LaNbB4 (space group C2) was studied in ML-r²SCAN, where its D(EF) with spin-orbit interaction equals 0.17 per eV per atom.
Within ML-HSE06 + SOC, In0.3125Al0.625Ga0.0625Sb/GaSb, strained to InAs0.9375Sb0.0625 (001) is found to have an estimated band gap of In0.3125Al0.625Ga0.0625Sb of 1.2 eV.
Within ML-r2SCAN+rVV10 shifted to the HSE06 gap, Pb6TeSe5 (space group C2/m, No. 12) is found to have a refractive index n (λ → ∞) of 4.2.
Within ML-r²SCAN, Ti5Mn4AlAg12Pt6 (space group P4/mmm, No. 123) is found to have a ρλ along the worst axis of 49 ×10⁻¹⁶ Ω m².